Estimates from a network trained on simulations:

Mg$_7$Sb (#225) / ML-DFT (r2SCAN) / −Re(ε)/Im(ε) at a wavelength of 633 nm: 0.70
AgK$_2$NbS$_4$ (#31) / ML-r2SCAN + SOC / spin-orbit-induced spin splitting in the valence band: 0.03 meV
Ba$_2$O$_6$TiZr (#225), N$_{\mathrm{O}}$ center, growth conditions giving the lowest defect formation energy / ML-r2SCAN with HSE06 band edges (remark: further charges may be stable) / formation energy at the VBM for charge state +2: -0.90 eV
CLa$_3$Zr$_5$ (#193) / ML-DFT (r2SCAN) / C44: 33.5 GPa
glassy Si$_{62}$Sb$_{38}$ / ML-r2SCAN+rVV10 (remark: a learned potential made the glass) / average coordination number: 4.2
Fe$_2$S$_2$TaTe$_4$ (#160) / ML-r2SCAN+rVV10 / Young's modulus of elasticity: 40.6 GPa
Ca$_3$GeO (#2), V$_{\mathrm{Ca}}^{0}$ center, Ca-rich regime / ML-DFT (r2SCAN) / net moment change: 0.00 μ_B
Ac$_4$Eu$_5$Pb$_6$Pd$_2$Rh$_3$ (#38) / ML-DFT (r2SCAN) / logarithmic derivative of the magnetic moment with respect to volume: 0.04